ML estimates.

Crystal	Symmetry	Method	Effective mass of electrons [m₀]
Bi2Ca2Ba2S	I4/mmm	ML-HSE06 + spin-orbit coupling	0.216